Estimated by a model fitted to DFT

compound  symmetry  case  functional  result
4H-SiC  -  Ge atom occupying a Si site next to Sn substituting for C  ML-HSE06  binding energy associated with Ge_Si(0) + Sn_C(0) → Ge_Si–Sn_C(0) -0.18 eV
polar orthorhombic HfO2  Pca21  complex of one Mg atom in place of a host Hf atom and an extra F atom between lattice sites at nearest-neighbour separation  estimated HSE06  complex binding energy, Mg_Hf(-1) + F_i(0) → Mg_Hf–F_i(-1) 1.43 eV